Surrogate-model predictions (not first-principles results):

When Y3Mn2Ni2 [C2/m] is calculated with ML-r2SCAN, the real permittivity ε′ at 633 nm is -1.8.
When GaPdV6 [Pm-3, No. 200] is calculated with ML-r2SCAN, the real permittivity ε′ at 633 nm is -7.0.
When CaLa2Cu8 [Immm] is calculated with ML-r2SCAN, the real permittivity ε′ at 633 nm is -8.3.
We ran ML-r2SCAN on FeMnCr [P3m1, No. 156] and found that its real permittivity ε′ at 633 nm is 4.5.